ML estimates for real and hypothetical materials (not first-principles results).

1. PbCu3O4 (space group Pmn21), neutral Pb vacancy, Pb-rich: ML-r2SCAN meta-GGA E_f 3.67 eV